Machine-learning estimates, not calculations

Formula, Theory, Remark, Work of separation [J/m²]
film of Hf3AlN(010) on hexagonal La(0001), estimated r²SCAN+rVV10, -, 2.55
film of Ir(100) on AlP(110), estimated r²SCAN+rVV10, this method failed a lab check: work of separation, 3.99
film of Nb2Se9(001) on MgS(100), estimated r²SCAN+rVV10, -, 0.24
film of ZrH2(101) on ZrSi2(021), estimated r²SCAN+rVV10, -, 2.64
film of TiAl3(101) on B(11-20), estimated r²SCAN+rVV10, this method failed a lab check: work of separation, 3.54
Fd-3m PrMg2(110) on Fd-3m C(110), estimated r²SCAN+rVV10, this method failed a lab check: work of separation, 3.55
film of HfRu(100) on Cu2ZnSiTe4(001), estimated r²SCAN+rVV10, this method failed a lab check: work of separation, 2.39
R-3c LaAlO3(10-14) on Pbcm TlF(100), estimated r²SCAN+rVV10, -, 0.55
film of Cu3Al(001) on SiGe(110), estimated r²SCAN+rVV10, this method failed a lab check: work of separation, 2.24
NiGe(210) (MnP structure)–Tl(0001) interface, estimated r²SCAN+rVV10, "this method has passed no lab check, and failed one on pairs that react", 1.35
Fddd TiGe2(111) on Im-3m Li(100), estimated r²SCAN+rVV10, -, 1.85
R-3m KSmS2(0001) on Pmmm KAuO2(011), estimated r²SCAN+rVV10, -, 0.36